Surrogate-model predictions

Crystal  Method  Remark  W_sep [J/m^2]
orthorhombic Ir3Si4 (100) on a tetragonal PbTiO3 (100) substrate  estimated r2SCAN+rVV10  this method failed a lab check: work of separation  1.86
spinel-structured MgGa2O4 (001)/Ce (001) interface  estimated r2SCAN+rVV10  this method failed a lab check: a work of adhesion's change between two substrates  1.56
cubic ZrO2 (110) on an orthorhombic CdP2 (100) substrate  estimated r2SCAN+rVV10  -  0.92
Si-ended 312 MAX-structured Ti3SiC2 (0001)/Ir (111) interface  estimated r2SCAN+rVV10  this method has passed no lab check, and failed one on pairs that react  4.93
P63/mmc MoTe2(0001) on C2/m Ga4GeO8(001)  estimated r2SCAN+rVV10  -  0.38
P6/mmm BaAg5(11-21) on Pm-3m SmRh(110)  estimated r2SCAN+rVV10  -  1.93
tetragonal Mo2N (100) on a tetragonal LaOCl (001) substrate  estimated r2SCAN+rVV10  this method failed a lab check: work of separation  0.7
Pm-3m LaCd(100) on I4/mmm In(001)  estimated r2SCAN+rVV10  -  2.08
R-3c NaNO3(10-11) on P21 HfZrO4(102) [ferroelectric hafnia (210)]  estimated r2SCAN+rVV10  -  0.95
cubic Nb3Sn (110) on a hexagonal Lu (0001) substrate  estimated r2SCAN+rVV10  -  3.32
cubic Au (110) on an orthorhombic IrGe (001) substrate  estimated r2SCAN+rVV10  -  2.23
trigonal Ti2O (0001) on a cubic Yb (110) substrate  estimated r2SCAN+rVV10  -  2.38
Fm-3m HfB12(110) on Pm-3m TiRu(110)  estimated r2SCAN+rVV10  -  5.27
cubic Rh (110) on a rhombohedral LaAlO3 (11-20) substrate  estimated r2SCAN+rVV10  this method failed a lab check: work of separation  1.8
hexagonal Os (0001) on a rhombohedral SnSb2Te4 (0001) substrate  estimated r2SCAN+rVV10  this method failed a lab check: work of separation  1.93
Im-3m Na(100) on I4/m Nb4N5(001)  estimated r2SCAN+rVV10  -  0.93